# Values estimated by a neural network for possibly hypothetical materials

[ML-r2SCAN] Cu2SiS3 (space group P42/mnm), at 300 K: isotopically pure κ_ph = 3.9 W/(m·K)
[ML-r2SCAN] CuB₂O₄ (space group #148): average lattice thermal conductivity κ_L at room temperature without isotope scattering (Boltzmann transport equation, r2SCAN) = 21.4 W/(m·K)
[ML-r2SCAN] BaSrPd₃O₈ (space group #12), at 300 K: isotopically pure κ_ph = 9.4 W/(m·K)
[ML-r2SCAN] Mg₂HgCdSe₄ (space group #19), temperature: 300: average lattice thermal conductivity κ_L at room temperature without isotope scattering (Boltzmann transport equation, r2SCAN) = 1.33 W/(m·K)
[ML-r2SCAN] La₅YO₈(NO₃)₂ (space group #107), at 300 K: isotopically pure κ_ph = 1.76 W/(m·K)
[ML-r2SCAN+rVV10] KAuNpTe₃ (space group #63), temperature: 300: average lattice thermal conductivity κ_L at room temperature without isotope scattering (Boltzmann transport equation, r2SCAN) = 1.00 W/(m·K)
[ML-r2SCAN] Er₃In₄FeO₁₂ (space group #82): average lattice thermal conductivity κ_L at room temperature without isotope scattering (Boltzmann transport equation, r2SCAN) = 3.8 W/(m·K)
[ML-r2SCAN+rVV10] Ba₂MgF₆ (space group #147), temperature: 300: average lattice thermal conductivity κ_L at room temperature without isotope scattering (Boltzmann transport equation, r2SCAN) = 1.80 W/(m·K)
[ML-r2SCAN+rVV10] SnSb2Te4 (space group I-42m): average lattice thermal conductivity κ_L at room temperature without isotope scattering (Boltzmann transport equation, r2SCAN) = 0.85 W/(m·K)
[ML-r2SCAN+rVV10] Ac₂SnI₂ (space group #164), at 300 K: isotopically pure κ_ph = 2.72 W/(m·K)
[ML-r2SCAN] HgBeSe₂ (space group #160): average lattice thermal conductivity κ_L at room temperature without isotope scattering (Boltzmann transport equation, r2SCAN) = 2.31 W/(m·K)
[ML-r2SCAN] HgZnS₂ (space group #8), at 300 K: isotopically pure κ_ph = 1.34 W/(m·K)
[ML-r2SCAN+rVV10] Co₂Ga₂S₅ (space group #186), at 300 K: isotopically pure κ_ph = 10.6 W/(m·K)
[ML-r2SCAN] Na₂Ca₇Sn₄O₁₆ (space group #4): average lattice thermal conductivity κ_L at room temperature without isotope scattering (Boltzmann transport equation, r2SCAN) = 3.13 W/(m·K)
[ML-r2SCAN+rVV10] TlSbH₂F₈ (space group #12), at 300 K: isotopically pure κ_ph = 0.61 W/(m·K)
[ML-r2SCAN+U] Rb₂NiF₆ (space group #225), at 300 K: isotopically pure κ_ph = 1.27 W/(m·K)